| Compound | Symmetry | Case | Functional | Remark | Result |
|---|---|---|---|---|---|
| Bi6WO12 | R-3, No. 148 | As_i defect | an ML model of the study of a defect (r2SCAN, against HSE06's band edges, with one trapped carrier's self-interaction removed) | further charges may be stable | defect's formation energy in mid-gap, under the growth that favours it 1.57 eV |
| Rb2LiAl3F12 | R-3m, No. 166 | Va_Li defect, in the growth regime where the defect forms most readily | ML-r2SCAN with HSE06 band edges | further charges may be stable | formation energy with Fermi level in mid gap -0.90 eV |
| Ga3AlP4 | P-43m, No. 215 | Bi_Ga defect | an ML model of the study of a defect (r2SCAN, against HSE06's band edges) | further charges may be stable | defect's formation energy in mid-gap, under the growth that favours it 1.96 eV |
| ZnInAsSe | R3m | Te on As's site | an ML model of the study of a defect (r2SCAN+rVV10, against HSE06's band edges) | further charges may be stable | defect's formation energy in mid-gap, under the growth that favours it 0.16 eV |
| GeTeS | P2_1/c, No. 14 | I_Te defect, in the growth regime where the defect forms most readily | ML-r2SCAN+rVV10 with HSE06 band edges | further charges may be stable | formation energy with Fermi level in mid gap 1.37 eV |
| BaMo4O8(PO4)2 | I-42m, No. 121 | F_O defect, in the growth regime where the defect forms most readily | ML-r2SCAN with HSE06 band edges | further charges may be stable | formation energy with Fermi level in mid gap 1.13 eV |
| TiFeRuSi | F-43m, No. 216 | Ag_Si defect, in the growth regime where the defect forms most readily | ML-r2SCAN with HSE06 band edges | further charges may be stable | formation energy with Fermi level in mid gap 2.18 eV |
| MgHfSe3 | Cmc21 | N on Se's site, in the growth that favours it most | ML-r2SCAN+rVV10 with HSE06 band edges | further charges may be stable | formation energy with Fermi level in mid gap 0.93 eV |
| wurtzite-kesterite Cu2ZnSiS4 | - | Va_S defect, in the growth regime where the defect forms most readily | ML-r2SCAN with HSE06 band edges | further charges may be stable | formation energy with Fermi level in mid gap 2.12 eV |
| MgIn2SnAs4 | I-42m | interstitial Cd | an ML model of the study of a defect (r2SCAN+rVV10, against HSE06's band edges) | further charges may be stable | defect's formation energy in mid-gap, under the growth that favours it 1.47 eV |
| Be2PoTe | Pmc2_1, No. 26 | H_i defect | an ML model of the study of a defect (r2SCAN+rVV10, against HSE06's band edges) | further charges may be stable | defect's formation energy in mid-gap, under the growth that favours it 1.16 eV |
| CoAs3 | Im-3 | N on As's site, in the growth that favours it most | ML-r2SCAN with HSE06 band edges | further charges may be stable | formation energy with Fermi level in mid gap 3.67 eV |
| TaI2Cl2 | Immm, No. 71 | H_i defect | an ML model of the study of a defect (r2SCAN+rVV10, against HSE06's band edges) | further charges may be stable | defect's formation energy in mid-gap, under the growth that favours it 1.60 eV |
| Bi2Ge3O9 | P63/m | C on Bi's site | an ML model of the study of a defect (r2SCAN, against HSE06's band edges, with one trapped carrier's self-interaction removed) | further charges may be stable | defect's formation energy in mid-gap, under the growth that favours it 2.99 eV |
| Sr2TaN3 | C2/c | W on Ta's site, in the growth that favours it most | ML-r2SCAN with HSE06 band edges | further charges may be stable | formation energy with Fermi level in mid gap -0.28 eV |
| MgGa2O4 | Imma | N on O's site, in the growth that favours it most | ML-r2SCAN with HSE06 band edges | further charges may be stable | formation energy with Fermi level in mid gap 2.50 eV |
| TiSnO4 | Cm, No. 8 | Ta_Sn defect, in the growth regime where the defect forms most readily | ML-r2SCAN with HSE06 band edges | further charges may be stable | formation energy with Fermi level in mid gap -1.10 eV |
| Lu2Mg5O8 | C2, No. 5 | Lu_Mg defect, in the growth regime where the defect forms most readily | ML-r2SCAN with HSE06 band edges | further charges may be stable | formation energy with Fermi level in mid gap -1.05 eV |
| Mg2CdSe3 | Cc, No. 9 | F_i defect | an ML model of the study of a defect (r2SCAN+rVV10, against HSE06's band edges) | further charges may be stable | defect's formation energy in mid-gap, under the growth that favours it 1.07 eV |
| AcGaO3 | I4cm, No. 108 | Cl_O defect, in the growth regime where the defect forms most readily | ML-r2SCAN with HSE06 band edges | further charges may be stable | formation energy with Fermi level in mid gap 2.26 eV |
| MgHgZn2S4 | I-42m, No. 121 | La_Hg defect, in the growth regime where the defect forms most readily | ML-r2SCAN with HSE06 band edges | further charges may be stable | formation energy with Fermi level in mid gap 1.39 eV |
| P2O5 | Fdd2, No. 43 | Cl_O defect, in the growth regime where the defect forms most readily | ML-r2SCAN with HSE06 band edges | further charges may be stable | formation energy with Fermi level in mid gap 1.39 eV |
| monoclinic ordered MgTe0.5Se0.5 | No. 8 | Sm atom occupying a Mg lattice site, in the growth regime where the defect forms most readily | ML-r2SCAN+rVV10 with HSE06 band edges | further charges may be stable | formation energy with Fermi level in mid gap 0.78 eV |
| Mg2SiO4 | Cmc2_1, No. 36 | Cl_O defect, in the growth regime where the defect forms most readily | ML-r2SCAN with HSE06 band edges | further charges may be stable | formation energy with Fermi level in mid gap 3.45 eV |